Source of all values: a machine-learned model estimating the named method's output, not calculations or measurements. Some random noise has been added.

For Au(111) on rhombohedral trifluoride-type AlF3(01-12) with Si at 0.15 monolayer coverage where the two meet (remark: this method failed a lab check: a work of adhesion's change between two substrates), we find the estimated r2SCAN+rVV10 film-substrate work of separation (including relaxation, with the impurity remaining on the surface where it is more stable) to be about 0.5 J m⁻².
Based on estimated DFT (r2SCAN), the film-substrate work of separation (including relaxation, with the impurity remaining on the surface where it is more stable) for Pt(111) deposited over 2.8e14 atoms/cm² of C on fluorite-type SrF2(110) (remark: not checked against measurements) is estimated at 0.3 J m⁻².
The estimated r2SCAN+rVV10 number for the relaxed work of adhesion of the interface between Bi(0001) and B-type pentoxide-type Nb2O5(111) containing 2.0e14 atoms/cm² of H (remark: this method failed a lab check: a work of adhesion's change between two substrates) is 0.3 J m⁻².
Using estimated r2SCAN+rVV10, we find that the relaxed separation energy per unit area for an overlayer of Cr(110) on Zr-terminated 211 MAX-type Zr2SnC(0001) with 8.2e14 S atoms per square centimetre at the buried interface (remark: this method has passed no lab check, and failed one on pairs that react) is about 2.54 J m⁻².
For Tl(0001) in contact with rock salt-type TiC(001) across an interface containing N impurities at 7.4e14 cm⁻² (remark: this method has passed no lab check, and failed one on pairs that react), we find the estimated r2SCAN+rVV10 relaxed separation energy per unit area to be 0.9 J m⁻².
What does estimated DFT (r2SCAN) give for the relaxed work of separation (cost per unit area of detaching the film, with the impurity on the more favourable face) of the Au(001)/CrB-type VB(111) interface after the addition of B at 0.17 monolayer coverage (remark: not checked against measurements)? about 2.8 J m⁻².
Using estimated r2SCAN+rVV10, we find that the interfacial work of separation (both surfaces relaxed, impurity retained by the one that binds it more strongly) for the NiAl(110)/olivine-type BeAl2O4(100) interface with F at 1/3 monolayer coverage (remark: this method failed a lab check: a work of adhesion's change between two substrates) is 1.6 J m⁻².
The estimated DFT (r2SCAN) data give the work of adhesion (energy per area to part the interface into relaxed surfaces, leaving the impurity where the energy is lower) for the interface between Pt(001) and berlinite-type GaPO4(01-12) containing 6.7 O atoms per square nanometre (remark: not checked against measurements) as 0.0 J m⁻².
The estimated r2SCAN+rVV10 result for the relaxed separation work of Au(001) deposited over Cl at 3/4 monolayer coverage on rutile-type SnO2(100) (remark: this method failed a lab check: a work of adhesion's change between two substrates) is 0.5 J m⁻².
System: the Mo(110)/CrB-type VB(101) interface with an amount of P equivalent to 0.25 ML (remark: not checked against measurements); functional: estimated DFT (r2SCAN); relaxed separation work (lower of the values for leaving the impurity on the film or on the substrate): 3.1 J m⁻².
